Surrogate-model predictions

Task: estimate the ML-predicted r²SCAN+rVV10 result for the dititanium oxide (011̄1) (P3̄m1)/sodium chloride (100) (Fm3̄m) interface (remark: this method failed a lab check: work of separation).
Answer: work of separation 0.45 J/m²

Q: What does ML-predicted r²SCAN+rVV10 give for the Sr₃Sn₂O₇(100) (Cmcm)/copper aluminum oxide (011̄2) (R3̄m) interface?
A: The work of separation is 1.05 J/m².

Task: estimate the ML-predicted r²SCAN+rVV10 result for the SrNb₄O₆(001) (P4/mmm)/cobalt(II,III) oxide (100) (Fd3̄m) interface (remark: this method failed a lab check: work of separation).
Answer: work of separation 3.55 J/m²

Q: What does ML-predicted r²SCAN+rVV10 give for the vanadium(110) (Im3̄m)/hafnium monosilicide (110) (Pnma) interface?
A: The work of separation is 3.69 J/m².

Q: What does ML-predicted r²SCAN+rVV10 give for the HoMg(100) (Pm3̄m)/TmAu(100) (Pm3̄m) interface?
A: The work of separation is 2.78 J/m².

Task: estimate the ML-predicted r²SCAN+rVV10 result for the lithium fluoride (100) (Fm3̄m)/hafnium triselenide (001) (P2₁/m) interface.
Answer: work of separation 0.27 J/m²

Q: What does ML-predicted r²SCAN+rVV10 give for the LaCu₂(101̄0) (P6/mmm)/dinickel germanide (101) (Pnma) interface?
A: The work of separation is 3.12 J/m².

Task: estimate the ML-predicted r²SCAN+rVV10 result for Pna21 ZnCl2(010) on P-3m1 Mg3Sb2(10-11).
Answer: work of separation 0.73 J/m²

Q: What does ML-predicted r²SCAN+rVV10 give for the indium arsenide (100) (F4̄3m)/zinc ferrite (100) (Fd3̄m) interface?
A: The work of separation is 2.1 J/m².

Q: What does ML-predicted r²SCAN+rVV10 give for Cmc21 BaZnF4(010) on P4mm PbTiO3(210)?
A: The work of separation is 0.88 J/m².

Q: What does ML-predicted r²SCAN+rVV10 give for the germanium telluride (112̄0) (R3m)/hafnium oxide (100) (P4₂/nmc) interface?
A: The work of separation is 0.68 J/m².

Task: estimate the ML-predicted r²SCAN+rVV10 result for the nickel ditelluride (0001) (P3̄m1)/PdCoO₂(011̄2) (R3̄m) interface.
Answer: work of separation 0.96 J/m²

Q: What does ML-predicted r²SCAN+rVV10 give for the PdCoO₂(0001) (R3̄m)/lanthanum gallate (110) (Pnma) interface (remark: this method failed a lab check: work of separation)?
A: The work of separation is 1.92 J/m².

Q: What does ML-predicted r²SCAN+rVV10 give for the LuPd(100) (Pm3̄m)/tantalum triselenide (001) (P2₁/m) interface?
A: The work of separation is 2.87 J/m².

Q: What does ML-predicted r²SCAN+rVV10 give for the osmium(101̄0) (P6₃/mmc)/Ni₂In₃(101̄0) (P3̄m1) interface?
A: The work of separation is 4.42 J/m².

Task: estimate the ML-predicted r²SCAN+rVV10 result for Pm-3m Ni3Ge(111) on P-3m1 La2O3(0001) (remark: this method failed a lab check: work of separation).
Answer: work of separation 1.18 J/m²